Estimated by a model fitted to DFT

ML-DFT-HSE06 predicts that a N–F defect pair (N(i)–F(i)) in monoclinic hafnium(IV) oxide [P21/c, no. 14] has a binding energy (positive if they attract) (F_i(0) + N_i(+3) → F_i–N_i(+3)) of 0.87 eV.
ML-DFT-HSE06 predicts that an In–Cd defect pair (In(Zr)–Cd(Zr)) in monoclinic zirconium(IV) oxide has a binding energy (positive if they attract) (Cd_Zr(0) + In_Zr(0) → Cd_Zr–In_Zr(0)) of 0.8 eV.
ML-estimated DFT-HSE06 gives a Ta–Cd defect pair (Ta(Ga)–Cd(Ga)) in gallium mononitride a binding energy (positive if they attract) (Fermi level at the conduction band's bottom) of 0.47 eV.
ML-estimated DFT-HSE06 predicts that a Cu–Zn defect pair (Cu(i)–Zn(C)) in 4H-carborundum has a binding energy (positive if they attract) (between neutral defects) of 2.91 eV.